Within an ML model of a dielectric-dependent hybrid with spin–orbit coupling, the Ba0.5Sr0.5Zr0.25Ti0.75O3/BaSnO3 heterojunction, pseudomorphic on SrHf0.5Sn0.5O3(001) (remark: this method failed a lab check) is found to have a barrier height for electrons going from the first layer to the second layer of -0.78 eV.
Within ML-r2SCAN meta-GGA, amorphous SiO2/HfO2 with an oxide layer of Nb, at 3.6×10¹⁴ cations/cm² (remark: a learned potential made the glass; this method failed a lab check; the HfO2 is largely crystalline) is found to have a Vt shift of -0.238 V.
Within an ML model of a dielectric-dependent hybrid with spin–orbit coupling, the La0.5Bi0.5Ga0.5Y0.5O3/SrSn0.5Hf0.5O3 heterojunction, pseudomorphic on KTaO3(001) (remark: this method failed a lab check) is found to have a barrier height for electrons going from the first layer to the second layer of 1.50 eV.
C21H15IO (P3) was studied in ML-r2SCAN+rVV10, where its ΔHf equals 0.01 eV atom⁻¹.